According to ML-HSE06 with spin–orbit coupling, GaAsSb (25% Sb)/GaAsP (18.75% P) grown on GaAs(001) (remark: this method failed a lab check) has a ΔE_c (second layer relative to the first layer) of 0.07 eV.